Estimates, from a fitted model

# ML-estimated direct gap [eV]; ML-estimated fusion temperature [K]
K2Si3TeS9: 3.1 845
K2Cl4O11: 6.6 402
Ga1.95Fe0.05O3 (gallium iron oxide): 4.5 1949
Ge0.04Sn0.96S (Pnma): 1.3 1048
K3LaCl6: 6.7 939
Yb2Ge5O13: 3.4 1777
SnS0.84Se0.16 (Pnma): 1.2 1051
In2S2.94Mg0.06 (Pnma): 2.5 1274
In0.3Sn0.7S: 1.4 1013
ZnTmCuSe3: 2.0 1352
CrLiSe2 (chromium lithium selenide): 1.4 1345
Na2ZrO3: 5.6 1874
Rb2AgBi(ICl2)2: 2.9 763
La1.49Bi0.51S3 (lanthanum bismuth sulfide): 1.8 1693
PtBrN: 1.5 815
CsLiBr0.04Cl1.96: 7.6 775